Estimates, from a fitted model

# ML-estimated forbidden gap [electron volts]
LaPdBi 0.08
Ba0.1005Ca0.5695La0.22TiO3 3.37
Cs3Bi1.3W0.7Br9 1.97
Ba2P2Se5 2.02
ZnTiH7C4N2O3 3.47
GdScS2.97O0.03 (space group Pnma) 2.13
Eu0.95Nd0.05GdCuSe3 1.66
AsOScZn 1.49
Ba0.5Sr0.5Br2 6.16
Tl0.8In0.52Sn0.48Se2 (space group I4/mcm) 1.32
Cd0.1Zn0.9Se 2.52
RbCd(FeO2)3 1.98
Yb2CdO4 4.11
SnTeSe (space group P-3m1) 0.62
EuErAgS3 2.02
Gd2Zr2S2O5 3.21
FS 4.45
FeBr3Cl 1.77
CsGaSiO4 6.20
PbTe0.55O0.007Se0.343S0.1 0.32
BiSbTeS2 (space group R-3m, #166) 0.37
CoZr2(SN)2 1.27
K5SnB3 1.32
Sb4Si3 0.68